Estimated by a model fitted to DFT

## CoSi2(111) (Fm-3m) on Sb(0001) (R-3m)
ML-estimated r2SCAN+rVV10 results
ideal work of separation (W_sep): 0.82 J m⁻²

## Ni(111)/PdCoO2(01−12) (delafossite structure)
ML-estimated r2SCAN+rVV10 results
remark: this method has passed no lab check, and failed one on pairs that react
separation work: 2.67 J m⁻²

## YIr2(110) (Fd-3m) on SrTiO3(110) (Pm-3m)
ML-estimated r2SCAN+rVV10 results
remark: this method failed a lab check: work of separation
ideal work of separation (W_sep): 1.9 J m⁻²

## YRh2(110) (Fd-3m) on CuI(110) (F-43m)
ML-estimated r2SCAN+rVV10 results
remark: this method failed a lab check: work of separation
ideal work of separation (W_sep): 1.69 J m⁻²

## Pd7Se4(010) (P21212) on Li2S(111) (Fm-3m)
ML-estimated r2SCAN+rVV10 results
remark: this method failed a lab check: work of separation
ideal work of separation (W_sep): 0.89 J m⁻²

## MgO2H2(0001) (P-3m1) on GaN(0001)A (P63mc)
ML-estimated r2SCAN+rVV10 results
ideal work of separation (W_sep): 0.72 J m⁻²

## Pnma IrGe(001) on Fm-3m ScSb(100)
ML-estimated r2SCAN+rVV10 results
ideal work of separation (W_sep): 1.57 J m⁻²

## YZn(110) (Pm-3m) on W5Si3(100) (I4/mcm)
ML-estimated r2SCAN+rVV10 results
ideal work of separation (W_sep): 2.56 J m⁻²

## Ga2O3(100) (C2/m) on Na3AgO2(110) (Ibam)
ML-estimated r2SCAN+rVV10 results
ideal work of separation (W_sep): 1.2 J m⁻²

## BaPd(010) (Cmcm) on YSi(010) (Cmcm)
ML-estimated r2SCAN+rVV10 results
ideal work of separation (W_sep): 1.16 J m⁻²

## Ni3C(01-12) (R-3c) on AgAlSe2(110) (I-42d)
ML-estimated r2SCAN+rVV10 results
remark: this method failed a lab check: work of separation
ideal work of separation (W_sep): 2.05 J m⁻²

## PdCoO2(0001) (R-3m) on LiCl(100) (Fm-3m)
ML-estimated r2SCAN+rVV10 results
remark: this method failed a lab check: work of separation
ideal work of separation (W_sep): 1.21 J m⁻²